These calculated values have been blurred a little, so none is exact.

What does approximate r²SCAN+rVV10 with HSE06 band edges give for the valence-band edge of CdI2 above that of MoTeS of MoTeS/CdI2 bilayer (remark: this method failed a lab check: barrier for holes)? about -0.32 eV.
What does approximate r²SCAN+rVV10 with HSE06 band edges give for the valence-band edge of MoTeSe above that of PdS2 of PdS2/MoTeSe bilayer (remark: this method failed a lab check: barrier for holes)? 0.00 eV.
In approximate r²SCAN+rVV10 with HSE06 band edges, the valence-band edge of Mo0.25W0.75S2 above that of SnSe2 associated with SnSe2 on Mo0.25W0.75S2 (remark: this method failed a lab check: barrier for holes) is 0.7 eV.
What does approximate r²SCAN+rVV10 with HSE06 band edges give for the valence-band edge of CdBr2 above that of Mg(OH)2 of Mg(OH)2/CdBr2 bilayer (remark: this method failed a lab check: barrier for holes)? about -2.3 eV.
